ML estimates (not calculations)

Crystal & Symmetry & System & Functional & Vacuum work function [eV] \\
\hline
Ti2Ge3 & P4/m & (310) surface & ML-DFT-r2SCAN & 4.34 \\